Surrogate-model predictions

| Crystal | Functional | Remark | Separation work [J m⁻²] |
|---|---|---|---|
| P4/nmm LaCuOSe(101) on Pnma SrCaGe(001) | ML-predicted r2SCAN+rVV10 | - | 1.04 |
| PbSe(100) with a CaSO₄(010) overlayer | ML-predicted r2SCAN+rVV10 | - | 0.27 |
| RbErO₂(0001) with a Mg(101̄1) overlayer | ML-predicted r2SCAN+rVV10 | this method failed a lab check: work of separation | 0.24 |
| Pm(0001) with a Pt(100) overlayer | ML-predicted r2SCAN+rVV10 | - | 5.03 |
| TiO₂(112) (I4₁/amd) with a ZrRu(110) overlayer | ML-predicted r2SCAN+rVV10 | this method failed a lab check: work of separation | 2.01 |
| Fm-3m KBr(100) on Pnma Cd2GeAs4(001) | ML-predicted r2SCAN+rVV10 | - | 0.23 |
| P-6m2 WN(0001) on P21/m ZrS3(001) | ML-predicted r2SCAN+rVV10 | this method failed a lab check: work of separation | 2.63 |
| SrCl₂(111) with a TmAu(110) overlayer | ML-predicted r2SCAN+rVV10 | this method failed a lab check: work of separation | 0.57 |
| K₃AuO(110) with a Ti₂O(0001) overlayer | ML-predicted r2SCAN+rVV10 | this method failed a lab check: work of separation | 0.9 |
| Au(100) with a Pt₂Si(112) overlayer | ML-predicted r2SCAN+rVV10 | - | 2.61 |
| Ca₂Pt₃O₈(0001) with a PdTe₂(0001) overlayer | ML-predicted r2SCAN+rVV10 | this method failed a lab check: work of separation | 0.48 |
| K₃P(101̄0) with a V₂AlC(0001) overlayer | ML-predicted r2SCAN+rVV10 | this method failed a lab check: work of separation | 0.75 |
| MgO₂H₂(0001) with a Mg(0001) overlayer | ML-predicted r2SCAN+rVV10 | this method failed a lab check: work of separation | 0.28 |
| Cmcm SrSn(001) on Pnma Cr3C2(001) | ML-predicted r2SCAN+rVV10 | - | 1.89 |
| CdTe(110) with a Ta₂C(0001) overlayer | ML-predicted r2SCAN+rVV10 | this method failed a lab check: work of separation | 2.01 |
| Bi₂Te₃(0001) with a SnO(001) overlayer | ML-predicted r2SCAN+rVV10 | - | 0.26 |
| MnF₂(110) with an InTaO₄(111̄) overlayer | ML-predicted r2SCAN+rVV10 | - | 0.76 |
| RbLuO₂(101̄4) with a ZrSi(001) overlayer | ML-predicted r2SCAN+rVV10 | this method failed a lab check: work of separation | 0.75 |
| Cu₂CdSiTe₄(103) with a hexagonal MoS₂(0001) overlayer | ML-predicted r2SCAN+rVV10 | - | 0.27 |
| Fd-3m CoAl2O4(100) on P-4m2 Si3Ge(110) [diamond structure (100)] | ML-predicted r2SCAN+rVV10 | - | 2.69 |
| As₂Te₃(001) with a Cu₂ZnSiS₄(010) overlayer | ML-predicted r2SCAN+rVV10 | - | 0.31 |
| Ag₂O(110) with an AlF₃(101̄4) overlayer | ML-predicted r2SCAN+rVV10 | - | 0.76 |
| I4/mcm Nb5Si3(110) on Im-3 IrAs3(110) | ML-predicted r2SCAN+rVV10 | this method failed a lab check: work of separation | 3.66 |
| Na₂PtO₂(010) with a LaSe(100) overlayer | ML-predicted r2SCAN+rVV10 | this method failed a lab check: work of separation | 1.06 |